Crystal, Symmetry, Theory, Result
TiPd9Al2, P4/mmm, ML-r2SCAN, width of hyperbolic range 0.000 eV
Sr2Ca3La5P5, P-6m2, ML-r2SCAN, interband ε2 (1.5 eV) 9.3
Tl2CeP2S7, Fmm2, ML-r2SCAN+rVV10 and r2SCAN, largest shear d 25.5 pC/N
AuSrHg, P4/nmm, ML-r2SCAN+rVV10, interband ε2 (3 eV) 6.00